Estimates, from a fitted model

Each compound, then its ML-estimated lattice parameter [Å]
Ba6Ni5S15 [R32, No. 155] is 8.4
Nb5S8 [P63/mmc] is 4.96
ReHg6As4Cl6 [P2_13, No. 198] is 11.5
La2CaNiO6 [R-3c] is 6.26
Y2SbO2 [I4/mmm] is 3.83
Sr3Lu(BO3)3 [R-3, No. 148] is 9.9
Al0.3Co2.7O4 [Fd-3m, No. 227] is 8.3
Li2.61As0.1Se0.39 [Fm-3m, No. 225] is 8.3
Sm3TiAs5 [P6_3/mcm, No. 193] is 8.7
Zn3Sb0.97P0.03N [Pm-3m, No. 221] is 4.54
Lu3SnPd2 [Fd-3m, No. 227] is 8.7
Ti0.83Si0.17N [Fm-3m] is 4.70
ScSn6Zr6 [P6/mmm, No. 191] is 6.4
Nb0.6Ta0.4Ge2.06 [I4/mmm] is 4.74
Gd2Cu7 [R-3m, No. 166] is 5.67
SmCuPO [P4/nmm] is 3.83
HfFe3 [R-3m, No. 166] is 5.73
GdAs12Os4 [Im-3] is 8.4
Eu4MnGa6Ge6 [Im-3m, No. 229] is 8.5
Ba5Sb5Pb [P-6m2, No. 187] is 12.1
Ce3Al7Ag2 [R-3m, No. 166] is 5.45
NdNb0.08Cu1.06As1.92 [P4/nmm, No. 129] is 4.12
CoSe0.3S0.7 [P4/nmm] is 4.14
Mg0.15ZrSnIr0.85 [P-62m, No. 189] is 7.7
Sm2FePd4Ge2 [I4/mmm, No. 139] is 6.7
CeKSb2 [P4/nmm, No. 129] is 4.83
SmInIr [P-62m, No. 189] is 7.6
Ca3GeRu2O9 [R-3m, No. 166] is 6.7
YbSn3Pt2 [P6/mmm, No. 191] is 6.5
Rb2WAg6SO10 [R3, No. 146] is 9.7
P1.9Mo0.1O3 [R-3c] is 11.8
Ti4Co2N [Fd-3m, No. 227] is 11.2